tetragonal TiPd$_{2}$Bi (P4/mmm, tetragonal), (001) surface plane; ML-DFT-r2SCAN; E$_{vac}$ − E$_{F}$: 4.26 eV
orthorhombic Be$_{2}$B$_{2}$O$_{5}$ (Imm2, orthorhombic), O vacancy (VO); ML-r²SCAN with HSE06 band edges (remark: further charges may be stable); (0/-) CTL above the VBM: 6.45 eV
a-SiScO$_{x}$N$_{y}$ (Si:Sc = 90:10, O:N = 81:19); ML-DFT-r2SCAN (remark: a learned potential made the glass); predicted bandgap with tail states: 3.50 eV
orthorhombic SrMnN$_{2}$ (Cmce, orthorhombic); ML-DFT-r2SCAN; r2SCAN-BTE orientationally averaged lattice thermal conductivity at 300 K in the isotopically pure limit: 3.4 W/mK
tetragonal InGaSb$_{2}$(100) [zincblende (110)]/cubic Cu(111); ML-r²SCAN+rVV10 (remark: this method failed a lab check); work of separation per unit area: 1.73 J/m2
orthorhombic Ba$_{2}$YAlS$_{5}$ (Cmc2$_{1}$, orthorhombic); ML-r²SCAN+rVV10; electron effective mass m*: 0.53 mₑ
SnTiGe2O7 (C2, monoclinic); ML-DFT-r2SCAN; elastic shear modulus: 48.2 GPa
LuSi/β-Ga$_{2}$O$_{3}$(100) Schottky contact; ML-r²SCAN with HSE06 band edges (remark: this method failed a lab check); Schottky barrier to the conduction band: 0.01 eV